# Approximate values from a learned model

With ML-r2SCAN with HSE06 band edges, we obtain for Sb replacing Si in silicon nitride (Si$_{3}$N$_{4}$) (No. 159) (Δμ at the growth limit of lowest defect ΔH$_{f}$) (remark: further charges may be stable) a formation energy with Fermi level in mid gap of 4.59 eV.
Calculations on Fe replacing Zn in Zn$_{2}$Ge$_{2}$As$_{3}$P (No. 5) with ML-r2SCAN with HSE06 band edges (remark: further charges may be stable) yield a transition level above valence band (+1/0) of 0.10 eV.